formula	space group	case	theory	result
(0001)-oriented LaTi2Zn4Pd4 surface	P-3m1	-	ML-r2SCAN meta-GGA	adsorption energy of H by r2SCAN -0.54 eV
(101)-oriented CrAu6Ga surface	I4/mmm	-	ML-RPBE	adsorption energy of Cl by RPBE -0.74 eV
Mn2AlC	R-3m	(10-14) surface	ML-RPBE	adsorption energy of H by RPBE -0.32 eV
ScPt2Ga5	I4/mmm	(110) surface	ML-r2SCAN meta-GGA	adsorption energy of H2O by r2SCAN -0.75 eV
(0001)-oriented Bi12Pd7Ga2 surface	P3	-	an ML model of the study of adsorption in HSE06+D4 (starting from r²SCAN+rVV10's structures)	adsorption energy of Cl by HSE06+D4 -0.65 eV
(001)-oriented Ta3Pd5Te2 surface	Amm2	-	ML-RPBE	adsorption energy of H by RPBE -0.12 eV
(001)-oriented Mn2Be3Ga3 surface	Pmmm	-	ML-RPBE	adsorption energy of H by RPBE 0.00 eV
Hf2MnC	P63/mmc	(0001) surface	ML-r2SCAN meta-GGA	adsorption energy of H by r2SCAN -1.41 eV
(001)-oriented LaBi2Al2 surface	P4/nmm	-	ML-RPBE	adsorption energy of O by RPBE -1.02 eV
(100)-oriented Cu2MoO4 surface	C2	-	ML-BEEF-vdW, on RPBE's structures	adsorption energy of OH by BEEF-vdW 0.65 eV
(041)-oriented Y3Cu4 surface	Cmcm	-	ML-r2SCAN meta-GGA	adsorption energy of H2O by r2SCAN -0.95 eV
(010)-oriented YMn4O5 surface	Immm	-	ML-RPBE	adsorption energy of O by RPBE 0.38 eV
Ti3AsS3	Ibam	(010) surface	ML-RPBE	adsorption energy of N by RPBE 0.63 eV
Ni2Fe	I4/mcm	(211) surface	ML-r2SCAN meta-GGA	adsorption energy of OOH by r2SCAN 2.76 eV
(0001)-oriented Tl2Hf5N4 surface	R-3m	-	an ML model of the study of adsorption in HSE06+D4 (starting from r²SCAN's structures)	adsorption energy of OH by HSE06+D4 0.34 eV
(112)-oriented Li2CrSn surface	I4/mmm	-	ML-RPBE	adsorption energy of N by RPBE -0.21 eV
(110)-oriented ZrCoB2 surface	P4/mmm	-	ML-r2SCAN meta-GGA	adsorption energy of H by r2SCAN -0.94 eV
(10-13)-oriented Sc2Zr3N4 surface	P-3m1	-	ML-RPBE	adsorption energy of O by RPBE -3.33 eV
(210)-oriented B3SiTe4 surface	Pmn21	-	an ML model of the study of adsorption in HSE06+D4 (starting from r²SCAN+rVV10's structures)	adsorption energy of O by HSE06+D4 -0.67 eV
(111)-oriented Sc7FeW24 surface	Fm-3m	-	an ML model of the study of adsorption in HSE06+D4 (starting from r²SCAN's structures)	adsorption energy of H by HSE06+D4 -1.26 eV
AsPd3Ga2	P-3m1	(10-12) surface	ML-RPBE	adsorption energy of C by RPBE 3.76 eV
MgPd3P2	P63/mmc	(0001) surface	ML-r2SCAN meta-GGA	adsorption energy of OH by r2SCAN -1.03 eV
(0001)-oriented RhGa surface	P6/mmm	-	ML-RPBE	adsorption energy of H by RPBE -0.38 eV
(001)-oriented MgPt5Sc surface	P4/mmm	-	an ML model of the study of adsorption in HSE06 (starting from r²SCAN's structures)	adsorption energy of H by HSE06 -0.69 eV